Rough figures, taken from calculations and perturbed at random.

Result for Al on Si's site next to B on Si's site in HfSiO4 (I41/amd) (remark: Al_Si–B_Si can rearrange into a lower defect), approximate PBE0 level, transition level above valence band (0/-1): 1.33 eV.
For reference, the approximate LDA (VASP, on a learned potential's structure, mesh ang: 32) segregation energy per defect for the C-doped Cu Σ13(510) GB (interstitial site 2) is -0.65 eV.
For the ruthenium–vacancy pair moving on the nickel sublattice in orthorhombic NiSi (#62), we find the approximate r2SCAN top of the highest hop in which the guest moves to be 3.1 eV.
For the segregation energy per defect for the chlorine-substituted Σ5(310) grain boundary in iridium (roomy site), the approximate r2SCAN value is -2.4 eV.
Entry for Si incorporated on Al or Ga sites at the Al0.25Ga0.75As/GaAs(001) heterojunction interface (2D concentration of 0.78×10¹⁴ atoms per cm²): approximate r2SCAN segregation energy (from the interior of GaAs) = 0.05 eV.
As for lithium incorporated on the beryllium sublattice complexed with the hydrogen interstitial in bromellite (BeO), the binding energy (positive if they attract) (Fermi level at the valence band's top) with approximate HSE06 comes out at about 0.0 eV.
In this work, the binding energy (positive if they attract) (between neutral defects) for a beryllium vacancy complexed with the hydrogen interstitial in α-BeO at the approximate HSE06 level is about 6.9 eV.
The approximate HSE06 number for the transition level above valence band (0/-3) of zinc incorporated on the indium sublattice complexed with an indium vacancy in InP (remark: Zn_In–v_In(0) can rearrange into a lower defect; the host may rearrange around Zn_In–v_In(0); Zn_In–v_In can rearrange into a lower defect) is about 1.7 eV.
With exchange and correlation described by approximate HSE06, the binding energy (positive if they attract) (Ca_Hf(-1) + Cu_i(+2) → Ca_Hf–Cu_i(+1)) for calcium incorporated on the hafnium sublattice complexed with the copper interstitial in monoclinic HfO2 is about 1.92 eV.
Note that the approximate r²SCAN+rVV10 work of separation for cubic YSb(100) on top of tetragonal Sn(100) is about 0.68 J/m².
Using approximate r²SCAN+rVV10 with HSE06 band edges, we find that the hole barrier from the lower sheet into the upper for the PbBi2Te4/HfS2 vdW heterojunction (remark: this method failed a lab check: barrier for holes) is -0.9 eV.
Entry for Bi_Sb at the InAs/GaSb(001) interface (2D concentration of 1.33×10¹⁴ atoms per cm²): approximate HSE06 segregation energy (from the interior of GaSb) = about 0.00 eV.
Evaluating the transition level above valence band (+1/0) for Hf on Al's site next to Zr on Al's site in alpha-Al2O3 (R-3c) with approximate r2SCAN gives 5.39 eV.
Next is lithium diffusing interstitially in hexagonal BN (#194, +1 charge state), where approximate HSE06 puts the migration barrier (within the (0 0 1) plane) at 0.52 eV.
Using approximate HSE06, we find that the shift of the band offsets (Si0.75Ge0.25 less Si) for Sn in place of Ge or Si at the interface of Si0.75Ge0.25 on Si(001) (1.69×10¹⁴ per cm²) (remark: the alloy is an ordered stand-in) is -0.01 eV.
For bromine diffusing interstitially in zircon-type ZrSiO4 (#141, -1 charge state) (remark: In r2SCAN a form with the displaced host atom further from the guest, or the host further rearranged, lies up to 1.1 eV below the lowest compact form), we find the approximate r2SCAN upper bound on the migration barrier (in all three dimensions) to be 1.21 eV.
